At the ML-r2SCAN level, Ga at infinite dilution in cubic Ir [Fm-3m, cubic] shows a heat of solution with respect to the pure elemental solute of -0.46 eV.
According to ML-r2SCAN, melt-quenched amorphous Fe–Ge–B (75 at.% Fe, 3 at.% Ge and 22 at.% B) (remark: a learned potential made the glass) has a mass density of 7.34 g/cm3.
At the ML-r2SCAN level, a (110)-oriented tetragonal Lu2MgPd2 surface [P4/mbm, tetragonal] shows an E_vac − EF of 3.55 eV.
According to ML-r2SCAN+rVV10, 1L-PtTe2 in contact with Td-WTe2 has an unrelaxed separation energy per unit area of 0.27 J/m2.